Q: What does an ML model of the study of a defect (r2SCAN+rVV10, against HSE06's band edges) give for interstitial H in Ag2HgGeTe2Se2 (C2) (remark: further charges may be stable)?
A: The mid-gap defect formation energy in the most favourable chemical-potential limit is 1.14 eV.

Q: What does ML-r2SCAN with HSE06 band edges give for La replacing Mg in zincblende MgS (at the allowed chemical potentials that minimize its formation energy) (remark: further charges may be stable)?
A: The midgap formation energy is 0.65 eV.

Q: What does ML-r2SCAN with HSE06 band edges give for Al on Ge's site in Ag2BeGeS4 (I-4) (in the growth that favours it most) (remark: further charges may be stable)?
A: The midgap formation energy is 0.00 eV.

Q: What does ML-r2SCAN with HSE06 band edges give for a La-site vacancy in La3AlTe6 (No. 18) (at the allowed chemical potentials that minimize its formation energy) (remark: further charges may be stable)?
A: The midgap formation energy is 1.36 eV.